Estimated by a model fitted to DFT

1. zincblende gallium(III) antimonide, W interstitial migration, 1+ charge state: ML-r²SCAN migration barrier 0.95 eV